A fitted model's guesses for real and hypothetical materials (not simulated directly):

ML-r2SCAN+rVV10 run on FeGa15Bi8P8 in C2, (11-1) surface finished: γ_surf = 0.7 J/m²
an ML model of the study of a defect (r2SCAN, against HSE06's band edges, with one trapped carrier's self-interaction removed) run on Ca₃Ga₄O₉ in Cmm2, No. 35, Asᵢ center (remark: further charges may be stable) finished: defect formation enthalpy at mid-gap EF under the growth conditions most favourable to the defect = 2.1 eV
ML-r2SCAN meta-GGA run on La4Y4CN3 in Pc, La and C on each other's sites, charge: 0 finished: formation energy of a close antisite pair = 4.3 eV
ML-r2SCAN+rVV10 run on C12H19N5S2 in P-1 finished: hole effective mass mp* = 8 m0
ML-HSE06 + SOC run on Zn₀.₃₁₂₅Cd₀.₆₈₇₅Te/Zn₀.₁₈₇₅Cd₀.₅Mg₀.₃₁₂₅Te, (001) orientation, at the in-plane lattice constant of CdTe (remark: this method failed a lab check) finished: valence-band offset (first layer minus the second layer) = 0.2 eV
ML-r2SCAN meta-GGA run on lithium carbide (Li₂C₂) in Immm, No. 71, for T = 300 K finished: lattice thermal conductivity κ_pure of isotopically pure material = 9 W/(m·K)
ML-r2SCAN meta-GGA run on GaNi₂ in R3̄m, No. 166, (0001) slab finished: work function = 4.6 eV
ML-HSE06 + SOC run on Zn₀.₇₅Mg₀.₂₅S₀.₁₂₅Se₀.₈₇₅/Si₀.₀₉₃₇₅Ge₀.₉₀₆₂₅, (001) orientation, at the in-plane lattice constant of Ge (remark: this method failed a lab check) finished: conduction-band offset (second layer minus the first layer) = -0.1 eV
ML-HSE06 hybrid DFT run on V₃Po₂BiSe₄ in P1̄, No. 2 finished: predicted band-gap energy = 0.2 eV
ML-DFT (PBEsol) run on Hf₂Ta₂C₃ in C2/m, No. 12 finished: modulus of rigidity = 157 GPa
ML-HSE06 on a learned potential's paths run on AlInFeN3 in Pna21, Fe migration by the vacancy mechanism, charge: 3, path: the easiest finished: Em = 1.9 eV
ML-r2SCAN meta-GGA run on amorphous Co₈₉Ni₁₁ (at.%) (remark: a learned potential made the glass) finished: formation energy E_f = 0.1 eV/atom
ML-HSE06 hybrid DFT run on TlPuBr₆ in R3̄, No. 148 finished: predicted band-gap energy = 1.2 eV
ML-r2SCAN+U run on MgGaTiO₄ in P4₁22, No. 91 finished: hole effective mass mp* = 10 m0
ML-r2SCAN meta-GGA run on amorphous (In₂O₃)₀.₅₀₄(SnO₂)₀.₂₅₆(ZnO)₀.₂₄₁ (remark: a learned potential made the glass) finished: static dielectric constant = 16
ML-HSE06 hybrid DFT run on barium sulfide (BaS) in Pm3̄m, No. 221, (221) slab, from the bulk band edges finished: valence band maximum below the vacuum level = 4.4 eV